Read every value below as a machine-learned estimate of what the stated method would give, not as a calculation or measurement. Some random noise has been added.

If ML-estimated HSE06 is used for a vacant site bordered by two Be and one Sb in substitutional positions in α-Ge, the resulting full dissociation energy (cost of separating the cluster into a vacancy and individual dopants, all neutral) is about 2.9 eV.
Density functional theory with ML-estimated HSE06 puts the binding energy (positive if they attract) (between neutral defects) for a Cr atom occupying a Si lattice site paired with an In atom occupying a Ge lattice site in zinc-blende Si0.5Ge0.5 (alloy with ordered site occupancy) at about -0.13 eV.
For a system consisting of a single Se2V defect in Si-I after capturing a single Li interstitial (remark: all defects neutral), the ML-estimated HSE06 incremental interstitial binding energy is 1.81 eV.
ML-estimated HSE06 puts the total complex binding energy (summed formation energies of the neutral constituents minus that of the neutral cluster) for the dopant-decorated vacancy TeCV in diamond-cubic Ge (Fd3̄m) at 2.5 eV.
With exchange and correlation described by ML-estimated r2SCAN+rVV10, the relaxed work of adhesion for In(101) on VC(110) with 6.2 atoms of H per square nanometre where the two meet (remark: this method has passed no lab check, and failed one on pairs that react) is 1.50 J m-2.
The ML-estimated HSE06 value of the pair binding energy for neutral defects (positive = bound) for the As_W-Bi_S associate in 2H-tungsten disulfide is 0.5 eV.
The film-substrate work of separation (including relaxation, with the impurity remaining on the surface where it is more stable) that ML-estimated r²SCAN assigns to the Bi(0001)-on-Pd2Si(0001) interface carrying O at an areal density of 4.2 nm^-2 (remark: not checked against measurements) is 0.6 J m-2.
Q: What is the ML-estimated r²SCAN dopant segregation energy (positive if the dopant prefers the semiconductor interior to every interface site) for a substitutional Se atom placed at the a-Al0.6Si0.4O1.7-on-Si(100) interface (remark: an idealized interface; a learned potential made the glass)? A: about -0.8 eV.
The ML-estimated r2SCAN+rVV10 data give the relaxed work of separation (impurity left on the energetically preferred surface) for a film of Nb(110) on HfSiO4(101) with 13.2 atoms of H per square nanometre at the interface (remark: this method failed a lab check: a work of adhesion's change between two substrates) as 0.9 J m-2.
